Estimates, from a fitted model

compound | ML-estimated static dielectric constant
Ca4LaAl3O10 is 13.6
Mg0.78Ca0.22TiO3 is 74
RbTmI4 is 6.8
Sr2CuGe2O7 is 8.8
K2As4O11 is 8.1
CeNiO3 is 21.0
KIn(IO3)4 is 10.6
Ba2SmPO6 is 19.3
TbSnH2Br5 is 11.2
La1.69Y0.31O3 is 18.6
Ba2GeO4 (I4/mmm, No. 139) is 14.5
Bi0.79Y0.21VO4 is 32.3
BaScO(PO4) is 11.6
TeCl6 is 4.65
Ge3SO5 is 6.8
Ca2MnO3 is 14.0
CaTiBi2O6 is 91
Sr1.8Bi0.22Zr0.1Si0.9O4 is 14.3
Na4NdO10Sr3 (Cm, No. 8) is 11.8
FeAlF6 is 6.5
Na7Gd2Br13 is 6.7
GdCoO3 (Pnma, No. 62) is 18.2
BiTiNbO6 is 85
Ba0.92Sr0.08TiO3 is 359